{"compound": "amorphous Ba42Ni28Fe18Mg12 oxynitride with 6% N", "method": "ML-r²SCAN", "remark": "a learned potential made the glass", "static dielectric constant": 14}
{"compound": "amorphous In29Sb31Te40", "method": "ML-r²SCAN", "remark": "a learned potential made the glass", "static dielectric constant": 35}